Estimated by a model fitted to DFT

Q: What does ML-predicted r2SCAN+rVV10 give for the cubic ThRh3(111)/cubic Nb3Pt(110) interface?
A: The W_sep is 4.46 J m-2.

Q: What does ML-predicted r2SCAN+rVV10 give for the cubic Pb(100)/cubic Ni3Ge(100) interface?
A: The W_sep is 3.09 J m-2.